CPa₃Tl(100) surface in Pm3̄m, no. 221 by ML-r2SCAN+rVV10 -> surface formation energy 1.66 J/m2
ScPdSn in F-43m, (111) surface by ML-DFT-r2SCAN -> surface formation energy 1.21 J/m2
B₃₆Nb₈PdTi₉(0001) surface in R3̄m, no. 166 by ML-DFT-r2SCAN -> surface formation energy 2.05 J/m2
DyInNb(013) surface in Pnma, no. 62 by ML-DFT-r2SCAN -> surface formation energy 1.38 J/m2
Ca4SnSe5 in I4/mmm, (114) surface by ML-DFT-r2SCAN -> surface formation energy 0.45 J/m2
BCu₂HN₃Nd(0001) surface in P6̄2c, no. 190 by ML-DFT-r2SCAN -> surface formation energy 0.84 J/m2
OsRu₃Sc₂(202̄3) surface in P6₃/mmc, no. 194 by ML-DFT-r2SCAN -> surface formation energy 2.49 J/m2
B₃Zr(101̄1) surface in P6̄2m, no. 189 by ML-DFT-r2SCAN -> surface formation energy 2.32 J/m2
OTa₂Zr(001) surface in P4/nmm, no. 129 by ML-DFT-r2SCAN -> surface formation energy 1.61 J/m2
As₅Hf₃O(011̄2) surface in P3̄m1, no. 164 by ML-DFT-r2SCAN -> surface formation energy 0.61 J/m2
O₆TiZr₂(001) surface in P2/c, no. 13 by ML-DFT-r2SCAN -> surface formation energy 1.32 J/m2
Na₁₃Zn₂(100) surface in P1̄, no. 2 by ML-r2SCAN+rVV10 -> surface formation energy 0.30 J/m2
AuCs₃Sn₄(001) surface in Pmmn, no. 59 by ML-DFT-r2SCAN -> surface formation energy 0.17 J/m2
Hf₆InO₁₇OsSn(11̄0) surface in P1, no. 1 by ML-DFT-r2SCAN -> surface formation energy 1.34 J/m2
TeSe3 in Cmcm, (023) surface by ML-r2SCAN+rVV10 -> surface formation energy 0.20 J/m2
BaCa₂S₇Ti₂(110) surface in Cmc2₁, no. 36 by ML-DFT-r2SCAN -> surface formation energy 0.47 J/m2